MoNiAs2 [Pmmm] by ML-r²SCAN -> high-frequency edge of the phonon DOS 297 1/cm
SrSn2O3 [Pnma] by ML-r²SCAN -> cohesive energy 4.74 eV/atom